Approximate values from a learned model for real and hypothetical materials (not simulated directly):

Q: What does ML-r²SCAN+D3 give for amorphous Te0.71As0.29 (remark: a learned potential made the glass)?
A: The formation energy per atom is 0.1 eV atom⁻¹.

Task: estimate the ML-r2SCAN result for amorphous Al56Ga24Sc20 oxide (remark: a learned potential made the glass).
Answer: formation energy per atom -3.0 eV atom⁻¹

Q: What does ML-r²SCAN+D3 give for amorphous Ge0.77Sb0.13Se0.1 (remark: a learned potential made the glass)?
A: The formation energy per atom is 0.0 eV atom⁻¹.

Q: What does ML-r²SCAN+D3 give for amorphous As46Si10Se32S12 (remark: a learned potential made the glass)?
A: The formation energy per atom is -0.1 eV atom⁻¹.

Task: estimate the ML-r2SCAN result for amorphous Si51La45Ta4 oxynitride with 35% N (remark: a learned potential made the glass).
Answer: formation energy per atom -2.6 eV atom⁻¹

Task: estimate the ML-r²SCAN+D3 result for amorphous Ge13Sb16Te24Se47 (remark: a learned potential made the glass).
Answer: formation energy per atom -0.1 eV atom⁻¹

Q: What does ML-r²SCAN+D3 give for amorphous Si0.36Ge0.28Te0.18Se0.18 (remark: a learned potential made the glass)?
A: The formation energy per atom is 0.0 eV atom⁻¹.

Q: What does ML-r2SCAN give for amorphous As82Al18 oxynitride with 17% N (remark: a learned potential made the glass)?
A: The formation energy per atom is -1.8 eV atom⁻¹.

Task: estimate the ML-r²SCAN+D3 result for amorphous S0.63As0.23Ge0.14 (remark: a learned potential made the glass).
Answer: formation energy per atom -0.2 eV atom⁻¹

Q: What does ML-r²SCAN+D3 give for amorphous Ge0.37S0.35Ga0.14Se0.14 (remark: a learned potential made the glass)?
A: The formation energy per atom is -0.3 eV atom⁻¹.

Task: estimate the ML-r2SCAN result for amorphous Ta0.51La0.31Y0.18O2.01 (remark: a learned potential made the glass).
Answer: formation energy per atom -3.3 eV atom⁻¹

Q: What does ML-r2SCAN give for amorphous silicon yttrium strontium oxynitride (Y/(Si+Y+Sr) = 0.2, Sr/(Si+Y+Sr) = 0.06, N/(N+O) = 0.34) (remark: a learned potential made the glass)?
A: The formation energy per atom is -2.4 eV atom⁻¹.